| Compound | Space group | Theory | low-frequency dielectric constant |
|---|---|---|---|
| Th3P4-type Th3As4 | - | ML-r²SCAN and r²SCAN+rVV10 | 34.7 |
| Ga2CuO4 | Cmc2_1, no. 36 | ML-r²SCAN+U, with HSE06's ε∞ | 10.8 |
| ZnHfAs2O8 | I-4m2, no. 119 | ML-r²SCAN+U and HSE06 | 14.2 |
| Ba3Se2O9 | Pmma, no. 51 | ML-r²SCANh | 13.0 |
| Al2Ba3F12 | P4/mbm, no. 127 | ML-r²SCAN | 9.0 |
| MgBi2O4 | P4/ncc, no. 130 | ML-r²SCAN and r²SCAN+rVV10 | 14.9 |
| AlBi3O6 | Cc, no. 9 | ML-r²SCANh | 36.2 |
| AlTeO4H2 | P2_1, no. 4 | ML-r²SCAN+U, with HSE06's ε∞ | 8.5 |